Calculated results with some random noise added

crystal, space group, system, method, remark, result
MgO, Fm-3m, Ti replacing a Mg atom paired with an O vacancy, approximate HSE06, -, transition level below conduction band (+3/+2) 3.33 eV
cubic BAs, F-43m, C_As-V_As pair, approximate HSE06, C_As–v_As(0) can rearrange into a lower defect; at or just beyond a band edge in HSE06, transition level below conduction band (+1/0) 2.15 eV
bixbyite In2O3, -, complex of N replacing an O atom and a vacancy on the O site, approximate HSE06, the host may rearrange around N_O–v_O(+4), distance of the +4/+1 level below the conduction band 1.13 eV
wurtzite GaN, -, Ca replacing a Ga atom paired with Cd substituting for Ga, approximate HSE06, -, charge transition level (0/-1) below the conduction band minimum 3.17 eV
monoclinic ZrO2, -, Ca on Zr's site next to Nb on Zr's site, approximate HSE06, -, -2/-3 transition level relative to the CBM (downward) 0.8 eV
beta-Ga2O3, C2/m, N_O-N_O pair, approximate HSE06, -, 0/-2 level below the conduction band minimum 0.62 eV
HfZrO4, Pc, "complex of substitutional F on the O sublattice and N in place of one O atom, an ordered alloy", approximate HSE06, -, charge transition level (+4/+2) below the conduction band minimum 4.11 eV
polar orthorhombic HfO2, -, Sr on the Hf sublattice immediately neighbouring the Ti_Hf substitutional defect, approximate HSE06, -, -2/-3 thermodynamic level below the CBM 2 eV